* GaIr4Pr (P6/mmm), iridium–praseodymium anti-site defect pair, charge: 0: ML-r2SCAN formation energy of a close antisite pair 4.45 eV
* Hf2Cr4Si5 (Ibam), pair of Cr_Hf and Hf_Cr antisite defects, charge: 0: ML-r2SCAN formation energy of a close antisite pair 1.31 eV
* CuGe2Sb2 (I41/amd), pair of Cu_Ge and Ge_Cu antisite defects, charge: 0: ML-r²SCAN+rVV10 formation energy of a close antisite pair 0.88 eV
* ZnTa2(P2O7)3 (P21/c), Ta and Zn on each other's sites, charge: 0: ML-r2SCAN formation energy of a close antisite pair 1.51 eV
* Tl2ThTe3 (C2/m), Tl and Te on each other's sites, charge: 0: ML-r²SCAN+rVV10 formation energy of a close antisite pair 3.00 eV
* Zn4InFeO7 (P63/mmc), pair of Fe_Zn and Zn_Fe antisite defects, charge: 0: ML-r2SCAN formation energy of a close antisite pair 0.29 eV
* V6NiBe (Pm-3), Ni and V on each other's sites, charge: 0: ML-r2SCAN formation energy of a close antisite pair 0.34 eV
* ScCuSi2 (P4/nmm), pair of Cu_Si and Si_Cu antisite defects, charge: 0: ML-r2SCAN formation energy of a close antisite pair 0.94 eV